ML estimates for known or invented materials (not calculations).

Calculations on monolayer PdSe2 contacted by Cu3Au(111) with ML-r2SCAN+rVV10 with HSE06 band edges (remark: this method failed a lab check) yield an electron barrier of 0.86 eV.
With ML-r2SCAN+rVV10 with HSE06 band edges, we obtain for monolayer GaSe on Bi(01-12) (remark: this method failed a lab check) an electron barrier of 0.80 eV.
Calculations on monolayer α-In2Se3 (octahedral In down) on Co(0001) with ML-r2SCAN+rVV10 with HSE06 band edges (remark: this method failed a lab check) yield an electron barrier of -0.31 eV.
Calculations on monolayer Sb2Te3 contacted by Td-WTe2 with ML-r2SCAN+rVV10 with HSE06 band edges (remark: this method failed a lab check) yield an electron barrier of 0.29 eV.